Machine-learning estimates, not calculations

{"compound": "baddeleyite (zirconium oxide)", "system": "fluorine-antimony pair (F_{i}–Sb_{Zr})", "method": "surrogate HSE", "remark": "shallow levels aren't counted", "(1+/2+) defect level below the bottom of the conduction band [eV]": 4.88}
{"compound": "monoclinic hafnium dioxide", "system": "phosphorus-niobium pair (P_{O}–Nb_{Hf})", "method": "ML-predicted HSE", "remark": "shallow levels aren't counted", "(2-/1-) defect level below the bottom of the conduction band [eV]": 0.92}
{"compound": "alpha-aluminium oxide", "space_group": "R-3c, rhombohedral", "system": "oxygen-iron pair (O_{i}–Fe_{Al})", "method": "ML-predicted HSE", "remark": "shallow levels aren't counted", "(1+/2+) defect level below the bottom of the conduction band [eV]": 7.6}
{"compound": "c-indium sesquioxide", "system": "nitrogen-manganese pair (N_{O}–Mn_{In})", "method": "ML-estimated HSE", "remark": "shallow levels aren't counted", "(3+/4+) defect level below the bottom of the conduction band [eV]": 2}